Estimated by a model fitted to DFT

Crystal & Space group & System & Theory & Remark & Result \\
\hline
β-trisilicon tetranitride & - & cadmium-beryllium pair (Cd_Si–Beᵢ) & estimated HSE06 & shallow levels aren't counted & transition level above valence band (+1/0) 0.46 eV \\
CuAu-I ordered InGaAs2 & P-4m2 & Cl on As's site next to interstitial Na, an ordered alloy & ML-HSE06 & - & binding energy (positive if they attract) (Fermi level at the conduction band's bottom) 0.22 eV \\
monoclinic zirconium(IV) oxide & P2₁/c & copper-strontium pair (Cu_Zr–Sr_Zr) & ML-HSE06 & shallow levels aren't counted & transition level above valence band (-4/-5) 3.58 eV \\
wurtzite zinc monoxide & - & copper-scandium pair (Cu_Zn–Sc_Zn) & estimated HSE06 & - & binding energy (positive if they attract) (Cu_Zn(0) + Sc_Zn(+1) → Cu_Zn–Sc_Zn(+1)) 0.1 eV \\
ZnSe & F-43m & Ge migration by the interstitial mechanism, zinc-blende, charge 0 & surrogate r2SCAN & - & migration barrier 0.6 eV \\
hexagonal lanthanum sesquioxide & P3̄m1 & barium-chlorine pair (Ba_La–Clᵢ) & surrogate HSE06 & - & binding energy (positive if they attract) (Fermi level at the conduction band's bottom) 0.26 eV \\
zinc-blende aluminium arsenide & F4̄3m & interstitial silicon diffusion, +4 charge state & ML-predicted HSE06 & - & migration barrier 1.99 eV \\
3C-SiC & F-43m & Ag on C's site next to As on Si's site & surrogate HSE06 & - & binding energy (positive if they attract) (Fermi level at the valence band's top) -0.25 eV \\
monoclinic hafnium(IV) oxide & - & indium-manganese pair (In_Hf–Mn_Hf) & ML-estimated HSE06 & shallow levels aren't counted & transition level above valence band (+1/0) 0.75 eV \\
ZnS & F-43m & F migration by the vacancy mechanism, zinc-blende, on S's site, paired with a vacancy of S, charge +3 & ML-HSE06 & - & migration barrier 1.62 eV \\
zircon-type hafnium(IV) silicate & - & copper-zinc pair (Cu_Si–Zn_Hf) & estimated HSE06 & - & binding energy (positive if they attract) (Cu_Si(-3) + Zn_Hf(-2) → Cu_Si–Zn_Hf(-5)) -1.62 eV \\
c-elemental silicon & - & indium-nitrogen pair (In_Si–Nᵢ) & ML-predicted HSE06 & - & binding energy (positive if they attract) (In_Si(-1) + N_i(+1) → In_Si–N_i(0)) 1.09 eV \\
zinc-blende gallium monoarsenide & F4̄3m & gallium-magnesium pair (Ga_As–Mg_Ga) & surrogate HSE06 & shallow levels aren't counted & transition level above valence band (+1/0) 0.13 eV \\
alpha-quartz silicon(IV) oxide & P3₂21 & copper-lithium pair (Cu_Si–Liᵢ) & ML-estimated HSE06 & - & binding energy (positive if they attract) (Fermi level at mid-gap) 3.07 eV \\
wurtzite aluminium nitride & - & lithium-sodium pair (Li_Al–Na_Al) & ML-predicted HSE06 & - & binding energy (positive if they attract) (between neutral defects) 1.46 eV \\
zinc-blende GaP & F-43m & S on P's site next to interstitial vanadium (V, which isn't a vacancy) & ML-HSE06 & - & binding energy (positive if they attract) (S_P(+1) + vanadium_i(+2) → S_P–vanadium_i(+3)) -0.89 eV \\
zinc-blende Si₀.₅Ge₀.₅ & - & carbon-vacancy pair (C_Ge–V_Ge), an ordered alloy & ML-predicted HSE06 & - & binding energy (positive if they attract) (C_Ge(0) + v_Ge(0) → C_Ge–v_Ge(0)) 0.19 eV \\
orthorhombic disilicon dinitride oxide & Cmc2₁ & interstitial bismuth diffusion, +1 charge state & estimated r2SCAN & - & migration barrier 0.99 eV \\
bixbyite diindium trioxide & - & gallium-manganese pair (Ga_O–Mn_In) & ML-HSE06 & shallow levels aren't counted & transition level above valence band (0/-1) 2.49 eV \\
magnesium monoxide & Fm3̄m & scandium-hydrogen pair (Sc_Mg–Hᵢ) & ML-predicted HSE06 & - & binding energy (positive if they attract) (Fermi level at the conduction band's bottom) 0.86 eV \\
ceria (ceric oxide) & Fm3̄m & lithium-lithium pair (Li_Ce–Li_Ce) & ML-HSE06 & - & binding energy (positive if they attract) (between neutral defects) 1.5 eV \\
α-gallium mononitride & - & phosphorus-yttrium pair (P_Ga–Y_Ga) & surrogate HSE06 & - & binding energy (positive if they attract) (Fermi level at mid-gap) 0.29 eV \\
ordered Hf₀.₅Zr₀.₅O₂ & Pc & cadmium-vacancy pair (Cd_Hf–V_O), an ordered alloy & estimated HSE06 & - & binding energy (positive if they attract) (Cd_Hf(-2) + v_O(0) → Cd_Hf–v_O(-2)) 1.06 eV \\
rutile TiO2 & P42/mnm & Ga on O's site next to Zn on Ti's site & ML-HSE06 & - & binding energy (positive if they attract) (Ga_O(+3) + Zn_Ti(-2) → Ga_O–Zn_Ti(+1)) 1.15 eV \\